Machine-learning estimates, not calculations

With ML-r2SCAN+rVV10, we obtain for WSi2(110) [I4/mmm]/Li2Te(111) [Fm-3m] (remark: this method failed a lab check: work of separation) a work of separation of 1.11 J/m2.
With ML-r2SCAN+rVV10, we obtain for RhTe(10-10) [P6_3/mmc]/YSb(100) [Fm-3m] a work of separation of 0.49 J/m2.
Calculations on MgPd(100) [Pm-3m]/SrTiO3(100) [Pm-3m] with ML-r2SCAN+rVV10 (remark: this method failed a lab check: work of separation) yield a work of separation of 1.46 J/m2.
Calculations on RuSe2(100) [Pa-3]/InGaAs2(100) [P-4m2] [zincblende (110)] with ML-r2SCAN+rVV10 yield a work of separation of 1.07 J/m2.
With ML-r2SCAN+rVV10, we obtain for Cu(100) [Fm-3m]/PrPt2(111) [Fd-3m] a work of separation of 2.87 J/m2.
With ML-r2SCAN+rVV10, we obtain for Cmcm CrB(010) on Fm-3m ZrC(100) a work of separation of 3.68 J/m2.
Calculations on ZrNi3(10-10) [P6_3/mmc]/Nb5N6(10-10) [P6_3/mcm] with ML-r2SCAN+rVV10 yield a work of separation of 3.89 J/m2.
Calculations on IrSi(011) (MnP type) covered by Os(0001) with ML-r2SCAN+rVV10 (remark: this method has passed no lab check, and failed one on pairs that react) yield a work of separation of 4.08 J/m2.